Formula	Symmetry	Functional	Remark	Result
amorphous (Ta₂O₅)₀.₈₆(Na₂O)₀.₁₄	-	ML-r2SCAN with HSE06's shift	a learned potential made the glass; this method failed a lab check	predicted optical band gap Eg from the Tauc plot 4.7 eV
Bi₃TiTaO₉	#4	ML-r²SCAN	-	effective mass of holes 4 m0